Q: What does an ML model of the study of adsorption in HSE06+D4 (starting from r2SCAN's structures) give for the (001) facet of tetragonal Sn2Mg2HoDy (I4mm, No. 107)?
A: The O* adsorption energy ΔE_ads (hybrid DFT, HSE06+D4) is -1.32 eV.

Q: What does an ML model of the study of adsorption in HSE06 (starting from r2SCAN's structures) give for the (101) surface of Ta3Mn2B6 (Immm)?
A: The ΔE_ads(OH) at the HSE06 level is -1.40 eV.

Task: estimate the ML-RPBE result for the (101) facet of monoclinic Ga8ZrBa2Ge2O20 (C2/m, No. 12).
Answer: E_ads(H) from RPBE 0.04 eV

Q: What does an ML model of the study of adsorption in HSE06+D4 (starting from r2SCAN's structures) give for the (110) facet of cubic InCu2Ti (Fm-3m, No. 225)?
A: The E_ads of HCOO (HSE06+D4) is -2.91 eV.

Q: What does an ML model of the study of adsorption in HSE06+D4 (starting from r2SCAN's structures) give for the (010) facet of orthorhombic VSe2O7 (Fdd2, No. 43)?
A: The E_ads of NH3 (HSE06+D4) is -1.51 eV.

Q: What does an ML model of the study of adsorption in HSE06+D4 (starting from r2SCAN's structures) give for the (201) facet of orthorhombic Ta5Fe (Cmmm, No. 65)?
A: The H* adsorption energy ΔE_ads (hybrid DFT, HSE06+D4) is -1.26 eV.

Q: What does ML-RPBE give for the (0001) surface of Ca5InAl5 (P-6m2)?
A: The adsorption energy of OH calculated with the RPBE functional is -1.78 eV.

Q: What does an ML model of the study of adsorption in HSE06+D4 (starting from r2SCAN's structures) give for the (111) facet of orthorhombic Ru3Bi3Hf10C8 (Cmm2, No. 35)?
A: The S* adsorption energy ΔE_ads (hybrid DFT, HSE06+D4) is -2.64 eV.

Q: What does an ML model of the study of adsorption in HSE06+D4 (starting from r2SCAN's structures) give for the (100) surface of CaZnSi2P4 (I-4)?
A: The S* adsorption energy ΔE_ads (hybrid DFT, HSE06+D4) is -1.62 eV.

Task: estimate the ML model of the study of adsorption in HSE06+D4 (starting from r2SCAN+rVV10's structures) result for the (110) facet of stannite SnCdAg2S4.
Answer: O* adsorption energy ΔE_ads (hybrid DFT, HSE06+D4) 2.19 eV

Task: estimate the ML model of the study of adsorption in HSE06 (starting from r2SCAN's structures) result for the (001) surface of Ti3InW4 (Pm).
Answer: H adsorption energy (HSE06) -0.86 eV

Q: What does ML-RPBE give for the (10-10) facet of trigonal Sn6Ag9Rh2Li7 (P3m1, No. 156)?
A: The E_ads(H) from RPBE is -0.25 eV.

Q: What does ML-RPBE give for the (160) facet of orthorhombic AgRu2Ge (Amm2, No. 38)?
A: The adsorption energy of COOH calculated with the RPBE functional is -0.75 eV.

Task: estimate the ML-RPBE result for the (11-23) surface of Li2HgO2 (R-3m).
Answer: E_ads(N) from RPBE 2.90 eV

Task: estimate the ML-r²SCAN result for the (001) facet of tetragonal Co2LaSi2 (I4/mmm, No. 139).
Answer: energy of adsorption of OH (r²SCAN meta-GGA) -1.94 eV

Q: What does ML-RPBE give for the (110) facet of orthorhombic Ni5Hf (Cmmm, No. 65)?
A: The E_ads(H) from RPBE is -0.66 eV.

Task: estimate the ML-RPBE result for the (001) facet of tetragonal ZnGeUO6 (P-42_1m, No. 113).
Answer: adsorption energy of CO calculated with the RPBE functional -0.11 eV

Task: estimate the ML model of the study of adsorption in HSE06 (starting from r2SCAN's structures) result for the (10-11) facet of hexagonal IrGe (P6_3/mmc, No. 194).
Answer: ΔE_ads(CH3) at the HSE06 level 0.41 eV

Q: What does an ML model of the study of adsorption in HSE06 (starting from r2SCAN's structures) give for the (001) facet of orthorhombic ZrHf2Si (Cmcm, No. 63)?
A: The ΔE_ads(CO) at the HSE06 level is -3.50 eV.

Task: estimate the ML-RPBE result for the (001) surface of YCu2ScS4 (P2/m).
Answer: E_ads(H) from RPBE 1.18 eV

Q: What does ML-RPBE give for the (121) surface of NiMn4 (I4/m)?
A: The E_ads(O) from RPBE is -1.00 eV.

Task: estimate the ML-RPBE result for the (001) facet of rhombohedral Ru2NiCu6Al12 (R-3m, No. 166).
Answer: E_ads(O) from RPBE -0.95 eV

Q: What does ML-RPBE give for the (10-10) facet of hexagonal ordered In0.5Sc1.5N (P6_3/mmc, No. 194)?
A: The E_ads(S) from RPBE is -2.32 eV.

Task: estimate the ML model of the study of adsorption in HSE06+D4 (starting from r2SCAN's structures) result for the (110) surface of Hf5As4 (I4/m).
Answer: H* adsorption energy ΔE_ads (hybrid DFT, HSE06+D4) -0.46 eV

Task: estimate the ML-RPBE result for the (001) facet of monoclinic Zn5Ni6Cu (P2/m, No. 10).
Answer: E_ads(H) from RPBE -0.44 eV

Task: estimate the ML-RPBE result for the (130) surface of RaY4O6 (Cmcm).
Answer: E_ads(C) from RPBE 2.85 eV

Task: estimate the ML-RPBE result for the (011) facet of orthorhombic SnGe8Bi7 (Immm, No. 71).
Answer: E_ads(H) from RPBE 0.16 eV

Task: estimate the ML model of the study of adsorption in HSE06+D4 (starting from r2SCAN+rVV10's structures) result for the (010) facet of orthorhombic Al2Ir3Sr3 (Cmcm, No. 63).
Answer: O* adsorption energy ΔE_ads (hybrid DFT, HSE06+D4) -0.95 eV

Task: estimate the ML model of the study of adsorption in HSE06+D4 (starting from r2SCAN's structures) result for the (210) surface of BaCr2Si2O7 (Pnma).
Answer: E_ads of CO (HSE06+D4) -0.86 eV

Q: What does ML-RPBE give for the (001) facet of orthorhombic TiNi3Zr4 (Pmm2, No. 25)?
A: The E_ads(H) from RPBE is -0.79 eV.

Task: estimate the ML model of the study of adsorption in HSE06 (starting from r2SCAN's structures) result for the (121) facet of orthorhombic Fe2LaGdO6 (Pmc2_1, No. 26).
Answer: S adsorption energy (HSE06) 0.12 eV

Task: estimate the ML-RPBE result for the (011) surface of PdGeAs2 (P212121).
Answer: E_ads(Cl) from RPBE -0.41 eV